Estimates, from a fitted model

For each compound: ML-estimated band gap [eV]; ML-estimated Debye temperature [K]; ML-estimated thermal conductivity [W/(m K)]; ML-estimated modulus of rigidity [GPa]; ML-estimated volume per atom [Å³]
YMgO3 (Pnma): 5.40 585 5.5 80 11.49
SnCeCuSe4: 1.15 203 1.07 21 25.3
MgHgSe2: 1.46 179 1.10 15 27.0
Ta3Ni2Y3O14: 3.28 450 2.22 80 11.84
Sm3MoO7: 1.81 412 1.46 64 13.75
Ca0.04Mn0.96O: 3.85 503 5.6 58 11.22
AgSr3SbS6: 2.22 249 0.68 23 24.7
NbSm3O7: 3.84 430 0.97 74 13.92
InRbK2As2: 0.95 184 0.88 11 33.5
ZnSmKO3: 4.13 371 2.53 43 15.26
Ru2Ir6TaGd3O23: 0.77 391 5.5 75 11.86
NbScS4 (I-4): 1.38 309 2.40 27 20.8
Mg0.78Fe0.22GeO2: 2.42 451 3.00 44 13.59
Si0.69Sn0.31: 0.79 392 27.6 46 23.8
TiH2O3: 3.82 537 2.97 38 9.13
TlO2: 1.92 264 6.0 40 13.23